Estimates, from a fitted model

ML-estimated bulk modulus [GPa]:
Y2Ga4O9 177
Co3N 207
NbPO4 60
Au0.13Ir0.87Te1.8 77
CaZn0.736Co0.184Al0.16Si1.92O6 (C2/c) 123
Sr(AlH4)2 28.2
Ba5P3O12.025F0.98H0.02 74
Ga0.9In0.1Te 30.2
La6Ga3Pd2 51
Al2BaSe4 31.9
LaGdCoAs3 78
K8ZnSn21 22.9
Tb2Te3 54
Hf2W3S13 22.5
Fe2CuO3 147
Ga4Si4C7 165
Mn3Al2(SiS4)3 56
CsBaMg2H7 27.4
Sm0.5Ga0.5AsO4 101
Sr0.202Ca0.808Fe0.01Si0.98Sn1.01O5 119
Dy0.85Er0.15Zn 64
Cu3N0.245As0.735O0.05 114
Sm6S2O15 127
K0.1Na0.9GdO2 89